Estimated by a model fitted to DFT

formula & theory & remark & interfacial work of separation [J m⁻²] \\
\hline
film of PtSn (10$\bar{1}$1) (P6$_3$/mmc) on Ni$_3$N (0001) (P6$_3$22) & ML-predicted r2SCAN+rVV10 & - & 3.2 \\
film of Ti$_2$GaN (0001) (P6$_3$/mmc) on ScNbO$_4$ (110) (P2/c) & ML-predicted r2SCAN+rVV10 & this method failed a lab check: work of separation & 2.8 \\
film of AgSbF$_6$ (100) (Ia$\bar{3}$) on Li$_2$ZrF$_6$ (10$\bar{1}$0) (P$\bar{3}$1m) & ML-predicted r2SCAN+rVV10 & - & 0.5 \\
film of Pt (111) (Fm$\bar{3}$m) on LaSe (100) (Fm$\bar{3}$m) & ML-predicted r2SCAN+rVV10 & - & 3.1 \\
film of Hf$_5$Te$_4$ (110) (I4/m) on Cu$_3$Au (110) (Pm$\bar{3}$m) & ML-predicted r2SCAN+rVV10 & - & 1.7 \\
P63/mmc WS2(0001) on P-3m1 Cs2PtC2(10-10) & ML-predicted r2SCAN+rVV10 & - & 0.3 \\
Pnma SrNbO3(100) on Pm-3m NbO(100) & ML-predicted r2SCAN+rVV10 & - & 2.4 \\
Fm-3m Ag(100) on R-3m KDyS2(0001) & ML-predicted r2SCAN+rVV10 & this method failed a lab check: work of separation & 0.3 \\
film of LaSn$_3$ (100) (Pm$\bar{3}$m) on Li (100) (Im$\bar{3}$m) & ML-predicted r2SCAN+rVV10 & - & 1.9 \\
film of HfRu (100) (Pm$\bar{3}$m) on Li (111) (Im$\bar{3}$m) & ML-predicted r2SCAN+rVV10 & - & 2.7 \\
film of RuAl (110) (Pm$\bar{3}$m) on UO$_3$ (100) (Pm$\bar{3}$m) & ML-predicted r2SCAN+rVV10 & this method failed a lab check: work of separation & 1.8 \\
film of WSi$_2$ (001) (I4/mmm) on NaTlO$_2$ (10$\bar{1}$4) (R$\bar{3}$m) & ML-predicted r2SCAN+rVV10 & this method failed a lab check: work of separation & 3.6 \\
film of ZrN (100) (Fm$\bar{3}$m) on Hf$_2$Ge (101) (I4/mcm) & ML-predicted r2SCAN+rVV10 & - & 2.5 \\
I4/mcm Cr5B3(112) on Pm-3m CuAu3(100) & ML-predicted r2SCAN+rVV10 & - & 3.7 \\
film of TaN (10$\bar{1}$0) (P$\bar{6}$m2) on Ti$_3$Al (0001) (P6$_3$/mmc) & ML-predicted r2SCAN+rVV10 & - & 3.8 \\
film of YMg (100) (Pm$\bar{3}$m) on Na (100) (Im$\bar{3}$m) & ML-predicted r2SCAN+rVV10 & - & 0.8 \\
film of LiTl (100) (Pm$\bar{3}$m) on ScS (100) (Fm$\bar{3}$m) & ML-predicted r2SCAN+rVV10 & - & 0.8 \\
film of TiAl (101) (P4/mmm) on OsSb$_2$ (010) (Pnnm) & ML-predicted r2SCAN+rVV10 & this method failed a lab check: work of separation & 2.4 \\
film of PrHg (110) (Pm$\bar{3}$m) on V$_2$MoO$_8$ (010) (Cmm2) & ML-predicted r2SCAN+rVV10 & this method failed a lab check: work of separation & 3.1 \\
film of Nb$_2$B$_3$ (010) (Cmcm) on Ga$_2$Se$_3$ (010) (Cc) & ML-predicted r2SCAN+rVV10 & this method failed a lab check: work of separation & 2.3 \\
film of NbP (103) (I4$_1$md) on Ti$_2$N (111) (P4$_2$/mnm) & ML-predicted r2SCAN+rVV10 & - & 3.7 \\
Pnma TiSi(001) on Pm-3m TiTc(111) & ML-predicted r2SCAN+rVV10 & - & 4.3 \\
film of NbSi$_2$ (10$\bar{1}$1) (P6$_2$22) on TaN (10$\bar{1}$0) (P$\bar{6}$m2) & ML-predicted r2SCAN+rVV10 & - & 2.2 \\
R-3c Ti2O3(11-20) on P-421m AgYTe2(101) & ML-predicted r2SCAN+rVV10 & this method failed a lab check: work of separation & 0.8 \\